## YAcS3(10-1) (P21/m)
ML-r2SCAN+rVV10 results
surface energy: 0.77 J/m2

## V2Ga9SnGe5Pt3(001) (P4/mmm)
ML-r²SCAN results
surface energy: 0.64 J/m2